A fitted model's guesses for real and hypothetical materials

At the ML-r2SCAN with HSE06 band edges level, PdSn3 on diamond(110) (remark: this method failed a lab check) shows a p-type Schottky barrier of 1.1 eV.
According to ML-DFT (r2SCAN), Ba3RaMn2Te2O12 [P-1] has a total integrated IR intensity of 14863 km/mol.
At the ML-r2SCAN+rVV10 level, AlPSe2O2 [P1] (at 300 K) shows a heat-carrier mean free path (median) of 24 nm.
At the ML-DFT (r2SCAN) level, CoMn4N6 [#58] shows a mean-field critical temperature of 964 K.